Surrogate-model predictions

Calculations on the (Cl_{N} + Mg_{Ga}) complex in gallium mononitride with estimated DFT-HSE06 yield an E_bind (p-type limit, EF = Ev, energy cost of separating the pair) of 1.24 eV.